Estimates, from a fitted model

For each compound: ML-estimated modulus of rigidity [GPa]; ML-estimated room-temperature thermal conductivity [W/(m K)]; ML-estimated bulk modulus [GPa]
KAlSi, 23.4 6.5 34.8
Cd2Ge, 25.9 12.1 59
LaFe2Ga5, 52 6.7 99
BeGa2O4, 107 13.2 210
Ni2SiLi2O5, 60 4.97 110
Zr2Nb, 20.4 14.6 107
ZrTeFe, 72 10.8 119
Os2ZrSi (Fm-3m), 121 11.3 260
CrCoMg, 55 13.2 110
Sn0.92Ge0.08S2, 18.9 2.84 27.4
Ba8Al16Si30, 40.1 11.0 67
TiC0.9604B0.0196 (Fm-3m), 194 43.3 242
Te4P3Cl33, 5.2 0.68 10.1
Mn2IrN, 105 15.0 207
Pr3Si5, 46.3 12.0 82
TbCrSb3, 32.8 9.1 81
Ca0.9Sr0.1CO3, 32.9 1.75 71
Ge(SO3)2 (P2_1/c), 18.5 4.50 20.8
BaTe0.98Se0.02, 18.5 3.86 33.1
La4AlC3 (P6_3/mmc), 35.6 2.63 68
NiIr2C, 109 20.9 309
TiNbCo6, 84 35.5 204
CdNbV (Im-3m), 59 22.8 133
GaSnH12Sb3, 7.0 1.76 12.0